Surrogate-model predictions

{"formula": "I4/mmm TiAl3(112) on Fm-3m TiN(100)", "xc": "ML-predicted r2SCAN+rVV10", "work of separation [J/m²]": 1.59}
{"formula": "Fd-3m YPt2(110) on Pnma Ru2Si(010)", "xc": "ML-predicted r2SCAN+rVV10", "work of separation [J/m²]": 3.8}
{"formula": "Pm-3m BaNbO3 (110)/I4/mmm TiH2 (101) interface", "xc": "ML-predicted r2SCAN+rVV10", "work of separation [J/m²]": 1.3}
{"formula": "Al (111)/rutile-structured SiO2 (100) interface", "xc": "ML-predicted r2SCAN+rVV10", "remark": "this method failed a lab check: a work of adhesion's change between two substrates", "work of separation [J/m²]": 0.33}
{"formula": "Pm-3m TiRu (110)/P2_1/c SrBiO3 (010) interface", "xc": "ML-predicted r2SCAN+rVV10", "remark": "this method failed a lab check: work of separation", "work of separation [J/m²]": 4.33}
{"formula": "I-42m NiSi3P4 (100)/Pnma SrCO3 (101) interface", "xc": "ML-predicted r2SCAN+rVV10", "work of separation [J/m²]": 0.6}
{"formula": "Pm-3m YAg(111) on F-43m BeSe(110)", "xc": "ML-predicted r2SCAN+rVV10", "remark": "this method failed a lab check: work of separation", "work of separation [J/m²]": 0.96}
{"formula": "Im-3m V (110)/P6_3/mmc NiSb (10-11) interface", "xc": "ML-predicted r2SCAN+rVV10", "work of separation [J/m²]": 3.68}
{"formula": "Pnnm CrB4(101) on Pnma NaMgF3(010)", "xc": "ML-predicted r2SCAN+rVV10", "remark": "this method failed a lab check: work of separation", "work of separation [J/m²]": 0.77}
{"formula": "Fm-3m CoSi2 (110)/I-4 BAsO4 (100) interface", "xc": "ML-predicted r2SCAN+rVV10", "remark": "this method failed a lab check: work of separation", "work of separation [J/m²]": 1.09}
{"formula": "P4/mmm PdHg(101) on F-43m NdPdBi(110)", "xc": "ML-predicted r2SCAN+rVV10", "remark": "this method failed a lab check: work of separation", "work of separation [J/m²]": 1.77}
{"formula": "I4/m Zr5Te4(100) on Fm-3m CaF2(110)", "xc": "ML-predicted r2SCAN+rVV10", "remark": "this method failed a lab check: work of separation", "work of separation [J/m²]": 0.56}
{"formula": "Pnnm CaBr2 (110)/Fm-3m BaF2 (110) interface", "xc": "ML-predicted r2SCAN+rVV10", "work of separation [J/m²]": 0.49}
{"formula": "RuAl(110) on NaF(001) (rock salt structure)", "xc": "ML-predicted r2SCAN+rVV10", "remark": "this method failed a lab check: a work of adhesion's change between two substrates", "work of separation [J/m²]": 0.36}
{"formula": "Pca2_1 ZrO2 (100)/P4/nmm SnO (001) interface", "xc": "ML-predicted r2SCAN+rVV10", "work of separation [J/m²]": 0.34}
{"formula": "Fm-3m NdTe (100)/F-43m GaP (110) interface", "xc": "ML-predicted r2SCAN+rVV10", "remark": "this method failed a lab check: work of separation", "work of separation [J/m²]": 0.86}